Learned estimates of DFT results for known or invented materials

- SnSb2Te3 (space group C2/m): ML-r2SCAN meta-GGA (remark: without LO-TO splitting) maximum zone-center phonon frequency (no LO-TO splitting) 147 cm⁻¹
- face-centered cubic elemental silver, dilute-limit Al incorporation: ML-r2SCAN meta-GGA solution enthalpy referenced to the pure solute element -0.16 eV
- C18H10S2 (space group P21/c): ML-r²SCAN+rVV10 estimated band gap 2.14 eV
- Nb5CuB3 (space group I4/mcm): ML-r2SCAN meta-GGA shear modulus G 140 GPa
- Co72Ti11Te17 glass (at.%): ML-r2SCAN meta-GGA (remark: a learned potential made the glass; the modulus is about 15% above a fully relaxed glass's) modulus of elasticity in tension 100 GPa
- ScCa11Ba24O36 (space group Pmm2), (012)-oriented surface: ML-r2SCAN meta-GGA γ_surf 0.51 J/m^2
- La2SnZnCu2S2 (space group C2), v_Cu: ML-HSE06 hybrid DFT (remark: further charges may be stable) (0/-1) acceptor level above the valence band 0.03 eV
- barium disulfide (space group C2/c), P_S: ML-r²SCAN+rVV10 with HSE06 band edges (remark: further charges may be stable) (0/-1) acceptor level above the valence band 1.53 eV
- Zr7Hf2Mg3K12Sb18 (space group C2/m): ML-r2SCAN meta-GGA shear modulus G 16.1 GPa
- Ti2Fe3Li5O10 (space group P-1), (211)-oriented surface: ML-r²SCAN+U+rVV10 IP 3.97 eV
- NbZrHf2O (space group P4/mmm), (101)-oriented surface: ML-r2SCAN meta-GGA adsorption energy E_ads of H at the r2SCAN level -1.14 eV
- Nb4Fe4Ni7Rh (space group P3m1): ML-r2SCAN meta-GGA bulk modulus 206 GPa